amorphous B54Ge37Mg9 oxide | ML-r²SCAN with HSE06's shift (remark: a learned potential made the glass; this method failed a lab check) | estimated Tauc-plot optical bandgap: 5.59 eV
ZnBiCsTe3 (Cmcm), (010) facet, from the bulk band edges | ML-HSE | ionization potential: 3.19 eV
amorphous Si58La38Ti4 oxide | ML-r²SCAN (remark: a learned potential made the glass) | form. energy: -3.27 eV per atom
LaIn6 (I4/mmm), (110) surface | an ML model of the study of adsorption in HSE06+D4 (starting from r²SCAN's structures) | adsorption energy of oxygen from HSE06 with the D4 dispersion correction: -0.71 eV
amorphous Hf-H (15 at.% H, balance Hf, mass density 2.191 g cm⁻³) | ML-r²SCAN+rVV10 (remark: a learned potential made the glass) | energy of formation from the elements: 0.04 eV per atom
largely disordered HfPb on amorphous Al2O3 with 2 O/nm² between them | ML-r²SCAN (remark: a learned potential made the glass) | work per unit area to separate the interface without relaxation: 2.37 J/m²
Ge2Se3S (P-1) | ML-r²SCAN+rVV10 | electron effective mass: 0.57 m_0
a-ZrO2 with a ZrSb metal gate | ML-r²SCAN (remark: a learned potential made the glass) | work per unit area to separate the interface without relaxation: 1.72 J/m²
amorphous IGZO (Ga:In:Zn = 54:29:17) | ML-r²SCAN (remark: a learned potential made the glass) | static relative permittivity ε_r: 13.1
GaZrO4 (P2/m) | ML-r²SCAN+rVV10 | heat of formation: -2.57 eV per atom
Ta2InAlO8 (Cmm2), (010) facet | ML-r²SCAN | ionization potential: 7.52 eV
β-AlxIn1−xGaO3 (x = 0.5)/β-AlxIn1−xGaO3 (x = 0.75), pseudomorphic on β-Al0.5In0.5GaO3(001) | an ML model of a dielectric-dependent hybrid + spin-orbit coupling (remark: this method failed a lab check) | valence-band edge of β-Al0.5In0.5GaO3 above that of β-Al0.75In0.25GaO3: 0.18 eV
Li4TeO5 (P-1) | ML-r²SCAN+rVV10 | estimated VBM–CBM gap: 3.79 eV
Pd3La2O9 (I-4m2) | ML-HSE | static dielectric constant: 15.5
Mn3ScGe2 (P6_3/mmc), (21-30) facet | ML-r²SCAN | surface energy γ: 1.31 J/m²
Cd2AuGaS4 (I-42m) | ML-HSE | estimated VBM–CBM gap: 1.48 eV
C4N4Se3 (P2), (001) facet | ML-r²SCAN | surface energy γ: 0.09 J/m²
Ca2BiNbO6 (C2/m), (111) surface | ML-r²SCAN | ionization potential: 5.74 eV
Sr2ScSbO6 (R-3), (11-20) facet | ML-r²SCAN | surface energy γ: 1.41 J/m²
NiSr2TeO6 (P2_1/c), (011) facet | ML-r²SCAN | ionization potential: 5.01 eV
PtCo4ZnN (Pmma) | ML-r²SCAN | Drude plasma frequency: 2.95 eV
monolayer MoSSe (Se side down) on AuAl2(111) | ML-r²SCAN+rVV10 with HSE06 band edges (remark: this method failed a lab check) | electron barrier height: 0.73 eV
HgCd3Tl16Mn4O32 (P1) | ML-r²SCAN+U | rigidity modulus: 33.0 GPa
W(100) [Im-3m] contact to rhombohedral BaTiF6(10-10) | ML-r²SCAN+rVV10 with HSE06 band edges (remark: this method failed a lab check) | electron barrier height: 0.50 eV
amorphous Al-B-O (cation ratio Al:B = 86:14) | ML-r²SCAN+rVV10 (remark: a learned potential made the glass) | E: 150 GPa
AlxGa1−xP (x = 0.6875)/AlAs1−xSbx (x = 0.75), pseudomorphic on Ge(110) | ML-HSE06 + spin-orbit coupling (remark: this method failed a lab check) | valence-band edge of Al0.6875Ga0.3125P above that of AlAs0.25Sb0.75: -1.28 eV
Pbcn CaB2O4(101) on Fd-3m TiW(111) [bcc (111)] | ML-r²SCAN+rVV10 (remark: this method failed a lab check) | interfacial work of separation: 1.68 J/m²
MgAg6Cd (Fm-3m) | ML-r²SCAN | heat of formation: -0.07 eV per atom
Cu4PdSc (F-43m), (100) facet | ML-RPBE | DFT-RPBE CO adsorption energy: -1.10 eV
Hf2TaSn2 (P-4m2) | ML-r²SCAN (remark: without LO-TO splitting) | maximum zone-center phonon frequency (no LO-TO splitting): 214 1/cm
Tb12Au4C9Bi6 (C2/m) | ML-r²SCAN | heat of formation: -0.77 eV per atom
F-43m InP(110) on Imma MgB7(010) | ML-r²SCAN+rVV10 with HSE06 band edges | valence-band edge of InP above that of MgB7: -0.14 eV